Estimates for ideal, clean interfaces

{"compound": "TiRe (111)/Nb3Sn (100)", "method": "surrogate r2SCAN+rVV10", "W_sep [J m⁻²]": 5.4}
{"compound": "Tm2O2S (0001)/SrMg2Bi2 (0001)", "method": "surrogate r2SCAN+rVV10", "W_sep [J m⁻²]": 1}
{"compound": "R-3m Ba3P2O8(0001) on R-3m GeSb2Te4(0001)", "method": "surrogate r2SCAN+rVV10", "W_sep [J m⁻²]": 0.3}
{"compound": "MgI2 (0001)/LaGaO3 (110)", "method": "surrogate r2SCAN+rVV10", "W_sep [J m⁻²]": 0.3}
{"compound": "LaTe (100)/CoPt (101)", "method": "surrogate r2SCAN+rVV10", "W_sep [J m⁻²]": 2.4}
{"compound": "P63/mmc Ho(10-11) on I4/mmm TaNi2(112)", "method": "surrogate r2SCAN+rVV10", "W_sep [J m⁻²]": 4}
{"compound": "Im-3m Fe(110) on Fm-3m PbSe(100)", "method": "surrogate r2SCAN+rVV10", "remark": "this method failed a lab check: work of separation", "W_sep [J m⁻²]": 1.8}
{"compound": "Pm-3m ScPt(110) on Fm-3m Ni(111)", "method": "surrogate r2SCAN+rVV10", "W_sep [J m⁻²]": 3.6}
{"compound": "Au (110)/Fe3Al2Si4 (010)", "method": "surrogate r2SCAN+rVV10", "W_sep [J m⁻²]": 3}
{"compound": "Co2Al9 (101)/V2O5 (001)", "method": "surrogate r2SCAN+rVV10", "remark": "this method failed a lab check: work of separation", "W_sep [J m⁻²]": 2.8}
{"compound": "LaPt2 (100)/WN (10-12)", "method": "surrogate r2SCAN+rVV10", "W_sep [J m⁻²]": 4.3}
{"compound": "V3Si (110)/Ga3PO7 (11-20)", "method": "surrogate r2SCAN+rVV10", "remark": "this method failed a lab check: work of separation", "W_sep [J m⁻²]": 3.8}
{"compound": "PtGeSe (010)/NbRuSb (100)", "method": "surrogate r2SCAN+rVV10", "W_sep [J m⁻²]": 2.2}
{"compound": "P-62m CaP(10-10) on Fm-3m Mg2Ge(110)", "method": "surrogate r2SCAN+rVV10", "W_sep [J m⁻²]": 1.4}
{"compound": "P63/mmc CrSb(0001) on I-42m Zr3GeO8(001)", "method": "surrogate r2SCAN+rVV10", "remark": "this method failed a lab check: work of separation", "W_sep [J m⁻²]": 1.3}
{"compound": "P4/mmm CuAu(001) on P-62m SrAs(10-10)", "method": "surrogate r2SCAN+rVV10", "remark": "this method failed a lab check: work of separation", "W_sep [J m⁻²]": 1.9}
{"compound": "Au (100)/TaC (100)", "method": "surrogate r2SCAN+rVV10", "W_sep [J m⁻²]": 1.9}
{"compound": "Pnma SrZrO3(010) on R-3m NaInSe2(10-14)", "method": "surrogate r2SCAN+rVV10", "W_sep [J m⁻²]": 1}
{"compound": "BaAl2O4 (0001)/GeSe (100)", "method": "surrogate r2SCAN+rVV10", "W_sep [J m⁻²]": 0.7}
{"compound": "Sr3V2O8 (0001)/BaMg2Bi2 (0001)", "method": "surrogate r2SCAN+rVV10", "W_sep [J m⁻²]": 0.8}
{"compound": "Nb3Pt (110)/hexagonal CdSe (11-20)", "method": "surrogate r2SCAN+rVV10", "remark": "this method failed a lab check: work of separation", "W_sep [J m⁻²]": 2.2}
{"compound": "RhTe (10-10)/BeS (110)", "method": "surrogate r2SCAN+rVV10", "remark": "this method failed a lab check: work of separation", "W_sep [J m⁻²]": 0.3}
{"compound": "Au (111) coating on V2O5 (001) (shcherbinaite structure)", "method": "surrogate r2SCAN+rVV10", "remark": "this method failed a lab check: a work of adhesion's change between two substrates", "W_sep [J m⁻²]": 0.5}
{"compound": "V3Sn (111)/HoHg (111)", "method": "surrogate r2SCAN+rVV10", "W_sep [J m⁻²]": 3}
{"compound": "Pd4S (100)/GaAs (110)", "method": "surrogate r2SCAN+rVV10", "remark": "this method failed a lab check: work of separation", "W_sep [J m⁻²]": 2.1}
{"compound": "Fm-3m Al(110) on Fm-3m Li2Te(111)", "method": "surrogate r2SCAN+rVV10", "remark": "this method failed a lab check: work of separation", "W_sep [J m⁻²]": 0.5}
{"compound": "NbAs (103)/Ta (110)", "method": "surrogate r2SCAN+rVV10", "W_sep [J m⁻²]": 3.9}
{"compound": "Fm-3m Ni(110) on Pnma Sr3SiO(100)", "method": "surrogate r2SCAN+rVV10", "remark": "this method failed a lab check: work of separation", "W_sep [J m⁻²]": 2}
{"compound": "Ta5N6 (10-10)/Ti3Se4 (10-10)", "method": "surrogate r2SCAN+rVV10", "W_sep [J m⁻²]": 2.5}
{"compound": "Nb3B4 (001)/Te4O9 (0001)", "method": "surrogate r2SCAN+rVV10", "remark": "this method failed a lab check: work of separation", "W_sep [J m⁻²]": 3.1}
{"compound": "Mg (10-11)/PrMg2 (100)", "method": "surrogate r2SCAN+rVV10", "W_sep [J m⁻²]": 1.6}
{"compound": "Ni (110)/4H SiC (10-10)", "method": "surrogate r2SCAN+rVV10", "remark": "this method failed a lab check: work of separation", "W_sep [J m⁻²]": 3.7}